Compound & Space group & Case & Functional & E$_{surf}$ [J m⁻²] \\
\hline
YW2Si2 & P4/mmm & (102) surface & ML-r²SCAN & 2.1 \\